Surrogate-model predictions

3C-SiC, P at a site normally held by Si in the first coordination shell of As substituting for C by surrogate HSE06 → binding energy (positive if they attract) (As_C(+1) + P_Si(+1) → As_C–P_Si(+2)) -0.46 eV
HfO2 (Pca21), complex of calcium substituting for hafnium and a S_O substitution by ML-HSE06 → binding energy (positive if they attract) (between neutral defects) 3.04 eV